* HoCd3 (space group Pnma): ML-r2SCAN meta-GGA DOS at the Fermi level 0.441 per eV per atom
* Pt3Al (space group Pbcm): ML-r2SCAN meta-GGA DOS at the Fermi level 0.541 per eV per atom
* Tb3Sr2Te6 (space group C2/m): ML-r2SCAN+rVV10 DOS at the Fermi level 0.264 per eV per atom
* TiMo4In (space group C2/m): ML-r2SCAN meta-GGA DOS at the Fermi level 0.66 per eV per atom
* UTa7Ni4Pt6 (space group P4_332): ML-r2SCAN meta-GGA DOS at the Fermi level 0.72 per eV per atom
* Zr2Nb4Sn7Rh12Au (space group P-3): ML-r2SCAN meta-GGA DOS at the Fermi level 0.456 per eV per atom
* RhPdInSn (space group F-43m): ML-r2SCAN meta-GGA DOS at the Fermi level 0.464 per eV per atom
* YIn4Au (space group P-62m): ML-r2SCAN meta-GGA DOS at the Fermi level 0.425 per eV per atom
* Ti3Mo2N6 (space group R-3m): ML-r2SCAN meta-GGA DOS at the Fermi level 0.320 per eV per atom
* BaRhSn2Ge (space group I4mm): ML-r2SCAN meta-GGA DOS at the Fermi level 0.383 per eV per atom
* Y3Sb2MoPd3 (space group P-62m): ML-r2SCAN+rVV10 DOS at the Fermi level 0.447 per eV per atom
* Ge2HfS3 (space group Pm): ML-r2SCAN+rVV10 DOS at the Fermi level 0.082 per eV per atom
* Zr6Ti4Fe9Si (space group Pmm2): ML-r2SCAN meta-GGA DOS at the Fermi level 0.561 per eV per atom
* CoAu2As5 (space group P-1): ML-r2SCAN+rVV10 DOS at the Fermi level 0.274 per eV per atom
* AgSn (space group R3): ML-r2SCAN meta-GGA DOS at the Fermi level 0.334 per eV per atom
* Sr2Ca3Ga2Ni3Sn7 (space group I-4m2): ML-r2SCAN meta-GGA DOS at the Fermi level 0.458 per eV per atom